Output of a DFT surrogate for real and hypothetical materials (not calculations):

* Sr6HoScAl6O18 in R-3: ML-DFT (r2SCAN) birefringence δ 0.013
* KLiBa2O2F4 in Cmc2_1: ML-r²SCAN+U and HSE06 birefringence δ 0.046
* SrCa7Ag4As4S16 in P212121: ML-hybrid DFT (HSE06) birefringence δ 0.070
* Na3GaP2 in Ibam: ML-DFT (r2SCAN) birefringence δ 0.333
* YCsO2 in C2/c: ML-DFT (r2SCAN) birefringence δ 0.065
* IrAgF5 in C2/c: ML-hybrid DFT (HSE06) birefringence δ 0.151
* CuCs5Sb2 in R-3m: ML-hybrid DFT (HSE06) birefringence δ 0.292
* InBiSe3 in P2_1/m: ML-r²SCAN and r²SCAN+rVV10 birefringence δ 0.564
* GaSiWO4F4 in P-43m: ML-r²SCAN+U and HSE06 birefringence δ 0.009
* LaBe3Sn3RhO12 in P1: ML-DFT (r2SCAN) birefringence δ 0.075
* Ni17O24 in P2/m: ML-r²SCAN+U and HSE06 birefringence δ 0.372
* MnPdF6 in R-3m: ML-hybrid DFT (HSE06) birefringence δ 0.179
* V2Cu2CaO8 in I-42d: ML-r²SCAN and HSE06 birefringence δ 0.043
* NiZn5Ta6O21 in C2/m: ML-hybrid DFT (HSE06) birefringence δ 0.070
* TiBi2O5 in Cmc2_1: ML-hybrid DFT (HSE06) birefringence δ 0.067
* Ru4Al2O11 in P-1: ML-r²SCAN, of the electrons alone, at long wavelengths birefringence δ 0.602